Estimated by a model fitted to DFT

Q: What does ML-estimated r2SCAN+rVV10 give for R-3c Zr3O(10-11) on Pm-3m HfIr3(100)?
A: The work of separation W_sep is 5.56 J m-2.

Q: What does ML-estimated r2SCAN+rVV10 give for PtSn₂(110) [Fm-3m] deposited on Ti₂GaC(0001) [P6₃/mmc]?
A: The work of separation W_sep is 3.49 J m-2.

Task: estimate the ML-estimated r2SCAN+rVV10 result for P4132 Nb3Al2C(100) on Pnma Pt2Ge3(201).
Answer: work of separation W_sep 3.11 J m-2

Task: estimate the ML-estimated r2SCAN+rVV10 result for TiO₂(112) [I4₁/amd] deposited on BaMoO₄(001) [I4₁/a].
Answer: work of separation W_sep 1.05 J m-2

Task: estimate the ML-estimated r2SCAN+rVV10 result for Mg(0001)/aluminium diboride-type MgB₂(10−11) (remark: this method has passed no lab check, and failed one on pairs that react).
Answer: work of separation W_sep 1.84 J m-2

Q: What does ML-estimated r2SCAN+rVV10 give for ZrTe(11-20) [P-6m2] deposited on CaMg₂As₂(10-11) [P-3m1] (remark: this method failed a lab check: work of separation)?
A: The work of separation W_sep is 0.83 J m-2.

Task: estimate the ML-estimated r2SCAN+rVV10 result for R-3c TeO3(01-12) on P42/mmc PtS(101).
Answer: work of separation W_sep 1.57 J m-2

Q: What does ML-estimated r2SCAN+rVV10 give for Ni(001) on Ru-ended RuSi(111) (caesium chloride structure) (remark: this method has passed no lab check, and failed one on pairs that react)?
A: The work of separation W_sep is 3.92 J m-2.

Q: What does ML-estimated r2SCAN+rVV10 give for TiSi₂(010) [Fddd] deposited on NbP(001) [I4₁md]?
A: The work of separation W_sep is 4.01 J m-2.

Task: estimate the ML-estimated r2SCAN+rVV10 result for Pm-3m Sc3InN(100) on Cmcm TaB(111).
Answer: work of separation W_sep 3.35 J m-2

Q: What does ML-estimated r2SCAN+rVV10 give for SnO₂(100) [P4₂/mnm] deposited on KMgF₃(110) [Pm-3m]?
A: The work of separation W_sep is 1.55 J m-2.

Task: estimate the ML-estimated r2SCAN+rVV10 result for PtSb(10-11) [P6₃/mmc] deposited on AgLaOS(001) [P4/nmm] (remark: this method failed a lab check: work of separation).
Answer: work of separation W_sep 1.58 J m-2

Q: What does ML-estimated r2SCAN+rVV10 give for Mg₃Nb₆O₁₁(11-20) [P-3m1] deposited on Ca₂Ta₂O₇(110) [Fd-3m]?
A: The work of separation W_sep is 1.81 J m-2.

Task: estimate the ML-estimated r2SCAN+rVV10 result for CuPd(110)/W5Si3-type Mo₅Si₃(101) (remark: this method has passed no lab check, and failed one on pairs that react).
Answer: work of separation W_sep 3.76 J m-2

Task: estimate the ML-estimated r2SCAN+rVV10 result for ZrRh₃(100) [Pm-3m] deposited on Ca₃Ti₂O₇(100) [Cmc2₁] (remark: this method failed a lab check: work of separation).
Answer: work of separation W_sep 2.34 J m-2

Q: What does ML-estimated r2SCAN+rVV10 give for Pm-3m FeNi3(111) on F-43m GaSb(100) (remark: this method failed a lab check: work of separation)?
A: The work of separation W_sep is 2.3 J m-2.

Q: What does ML-estimated r2SCAN+rVV10 give for P-6m2 MoP(0001) on P-62m SrAs(10-10) (remark: this method failed a lab check: work of separation)?
A: The work of separation W_sep is 2.51 J m-2.

Task: estimate the ML-estimated r2SCAN+rVV10 result for Mo(110)/W-terminated CuAl2-type W₂B(001) (remark: this method has passed no lab check, and failed one on pairs that react).
Answer: work of separation W_sep 6.2 J m-2

Task: estimate the ML-estimated r2SCAN+rVV10 result for HfH₂(112) [I4/mmm] deposited on Rh(110) [Fm-3m].
Answer: work of separation W_sep 4.15 J m-2

Task: estimate the ML-estimated r2SCAN+rVV10 result for Pnma SrZnO2(001) on Fm-3m Rb2Se(111).
Answer: work of separation W_sep 0.41 J m-2

Q: What does ML-estimated r2SCAN+rVV10 give for Pm-3m BaNbO3(100) on F-43m ZnS(110) (remark: this method failed a lab check: work of separation)?
A: The work of separation W_sep is 0.84 J m-2.

Q: What does ML-estimated r2SCAN+rVV10 give for Y₄C₅(010) [Pbam] deposited on Cu₃Au(110) [Pm-3m]?
A: The work of separation W_sep is 2.47 J m-2.

Q: What does ML-estimated r2SCAN+rVV10 give for TmAu(100) [Pm-3m] deposited on Yb(100) [Fm-3m]?
A: The work of separation W_sep is 2.52 J m-2.

Q: What does ML-estimated r2SCAN+rVV10 give for BaSb₂O₆(10-12) [P-31m] deposited on Cu₂CdSnS₄(001) [I-42m]?
A: The work of separation W_sep is 0.77 J m-2.

Task: estimate the ML-estimated r2SCAN+rVV10 result for Re(0001)/δ-MoN-type MoN(0001) (remark: this method has passed no lab check, and failed one on pairs that react).
Answer: work of separation W_sep 4.11 J m-2

Task: estimate the ML-estimated r2SCAN+rVV10 result for LaBi(100) [Fm-3m] deposited on MgF₂(100) [P4₂/mnm] (remark: this method failed a lab check: work of separation).
Answer: work of separation W_sep 0.69 J m-2

Q: What does ML-estimated r2SCAN+rVV10 give for Fm-3m Na2O(111) on P21/c GeS2(001)?
A: The work of separation W_sep is 0.31 J m-2.

Q: What does ML-estimated r2SCAN+rVV10 give for NbP(001) [I4₁md] deposited on W(100) [Pm-3n]?
A: The work of separation W_sep is 4.85 J m-2.

Q: What does ML-estimated r2SCAN+rVV10 give for P-3m1 Ni2In3(10-10) on P4/mbm Mo3B2(110)?
A: The work of separation W_sep is 3.67 J m-2.

Q: What does ML-estimated r2SCAN+rVV10 give for Fm-3m Au(100) on P4/mmm TiAl(101)?
A: The work of separation W_sep is 3.56 J m-2.

Task: estimate the ML-estimated r2SCAN+rVV10 result for CuTe(001) [Pmmn] deposited on SrMoO₄(001) [I4₁/a] (remark: this method failed a lab check: work of separation).
Answer: work of separation W_sep 0.27 J m-2

Task: estimate the ML-estimated r2SCAN+rVV10 result for BaAgP(0001) [P6₃/mmc] deposited on Pr₂O₃(0001) [P-3m1].
Answer: work of separation W_sep 0.39 J m-2